Calculated results with some random noise added

Q: What does approximate HSE06 give for substitutional Sc on the Hf site adjacent to Y occupying one Hf site in ferroelectric orthorhombic HfO2 (remark: the host may rearrange around Sc_Hf–Y_Hf(+1); a lower state of Sc_Hf–Y_Hf(+1) may be missing; the host may rearrange around Sc_Hf–Y_Hf(0))?
A: The location of ε(+1/0) above the valence band edge is 0.44 eV.

Q: What does approximate r2SCAN give for La atom at an interstitial site [+3] in AlN (wurtzite) (remark: In r2SCAN a form with the displaced host atom further from the guest, or the host further rearranged, lies up to 1.0 eV below the lowest compact form)?
A: The kinetic barrier to long-range diffusion (within the (0 0 1) plane) is 1.76 eV.

Q: What does approximate HSE06 give for the 1NN complex of one La atom in place of a host Zr atom with the O vacancy in baddeleyite (ZrO2)?
A: The binding energy (positive if they attract) (La_Zr(-1) + v_O(-1) → La_Zr–v_O(-2)) is 0.28 eV.

Task: estimate the approximate HSE06 result for mobile interstitial La with charge +3 in 3C-SiC.
Answer: migration enthalpy (in all three dimensions) 3.38 eV

Task: estimate the approximate HSE06 result for the nearest-neighbour pair of substitutional Al on the Si site and a single S atom replacing O in low quartz (SiO2).
Answer: transition level above valence band (+2/+1) 1.79 eV

Task: estimate the approximate HSE06 result for one Hf atom in place of a host Al atom adjacent to Mg occupying one Al site in α-Al2O3.
Answer: 0/-1 level, VBM-referenced 7.75 eV

Task: estimate the approximate HSE06 result for N at an O site next to Zn on the Ga site in β-Ga2O3 (remark: N_O–Zn_Ga(+6) is lower with its parts further apart; N_O–Zn_Ga(+6) may not be converged; the host may rearrange around N_O–Zn_Ga(+4)).
Answer: energy of the +6/+4 transition above the valence band top 0.38 eV